A fitted model's guesses for known or invented materials (not simulated directly):

Calculations on Y5P4 (space group I4/m, #87) with ML-HSE06 yield a predicted electronic band gap of 0.00 eV.